Machine-learning estimates, not calculations

formula  functional  remark  interfacial work of separation [J/m^2]
IrSi(011) (Pnma)/RbHoSe2(0001) (R-3m)  ML-r2SCAN+rVV10  this method failed a lab check: work of separation  0.3
WB(112) (I4_1/amd)/VTc(100) (Pm-3m)  ML-r2SCAN+rVV10  -  5.7
Ca(100) (Fm-3m)/MnPt(110) (P4/mmm)  ML-r2SCAN+rVV10  -  2.5
La(111) coating on Ta-terminated ε-Fe2N-type Ta2N(0001)  ML-r2SCAN+rVV10  this method has passed no lab check, and failed one on pairs that react  3.2
I4122 CdAs2(100) on P-3m1 AgScSe2(10-12)  ML-r2SCAN+rVV10  -  0.8
Al(111) coating on Ti-terminated tetragonal perovskite-type PbTiO3(100)  ML-r2SCAN+rVV10  this method failed a lab check: a work of adhesion's change between two substrates  1.3
TiAl(001) (P4/mmm)/TiB2(10-11) (P6/mmm)  ML-r2SCAN+rVV10  -  5
Fm-3m ScSe(100) on Pm-3m ZrIr3(110)  ML-r2SCAN+rVV10  -  3.5
R-3m Sr2NBr(10-14) on R-3m Sr2NI(10-14)  ML-r2SCAN+rVV10  -  1
NbC(100) (Fm-3m)/Rh(110) (Fm-3m)  ML-r2SCAN+rVV10  -  3.5
Re(0001) on PbWO4(101) (scheelite structure)  ML-r2SCAN+rVV10  this method failed a lab check: a work of adhesion's change between two substrates  0.8
Mo5Ge3(101) (I4/mcm)/Al(111) (Fm-3m)  ML-r2SCAN+rVV10  -  3
Cs2S3(010) (Cmc2_1)/NaYS2(10-14) (R-3m)  ML-r2SCAN+rVV10  -  0.5
Zr5Te6(10-11) (P-3m1)/Pt(100) (Fm-3m)  ML-r2SCAN+rVV10  -  3
Pmmn Cu3Sn(001) on P-6m2 LiPd(10-10)  ML-r2SCAN+rVV10  -  3
CuAu3(110) (Pm-3m)/LaCuO3(01-12) (R-3c)  ML-r2SCAN+rVV10  -  2.3
Zr(0001) (P6_3/mmc)/Re(10-10) (P6_3/mmc)  ML-r2SCAN+rVV10  -  5.1
Cu3Sn(021) (Pmmn)/AgInS2(110) (I-42d)  ML-r2SCAN+rVV10  this method failed a lab check: work of separation  1.2
V(110) coating on andalusite-type Al2SiO5(001)  ML-r2SCAN+rVV10  this method failed a lab check: a work of adhesion's change between two substrates  1.8
Ag(110) (Fm-3m)/K3As(0001) (P6_3/mmc)  ML-r2SCAN+rVV10  this method failed a lab check: work of separation  0.8
P6/mmm AlB2(0001) on F-43m InAs(100)  ML-r2SCAN+rVV10  this method failed a lab check: work of separation  1.6
Sn(100) (I4_1/amd)/YCuO2(11-20) (P6_3/mmc)  ML-r2SCAN+rVV10  this method failed a lab check: work of separation  0.8
KNbO3(010) (Amm2)/BeTe(110) (F-43m)  ML-r2SCAN+rVV10  -  1.3
P6422 TaSi2(10-11) on P63/mmc NiSb(0001)  ML-r2SCAN+rVV10  -  3.5
LaSF(001) (P4/nmm)/BaZnO2(01-12) (P3_121)  ML-r2SCAN+rVV10  -  0.9
NdMg2(100) (Fd-3m)/Fe3O4(100) (Fd-3m)  ML-r2SCAN+rVV10  -  3.1
F-43m InAs(110) on I-42d ZnGeP2(110)  ML-r2SCAN+rVV10  -  0.9
RbAgO(110) (I4/mmm)/PrOCl(001) (P4/nmm)  ML-r2SCAN+rVV10  -  0.3
P63/mmc Os(10-10) on Fd-3m ZnGa2O4(100)  ML-r2SCAN+rVV10  this method failed a lab check: work of separation  2.1
P3221 SiO2(01-11) on I-42d AgInSe2(110)  ML-r2SCAN+rVV10  -  0.9
Pmmn Cu3Ge(001) on R-3m RbTbS2(10-11)  ML-r2SCAN+rVV10  this method failed a lab check: work of separation  0.6
Fmmm Cs2P3(111) on Fm-3m Na2Te(111)  ML-r2SCAN+rVV10  -  0.3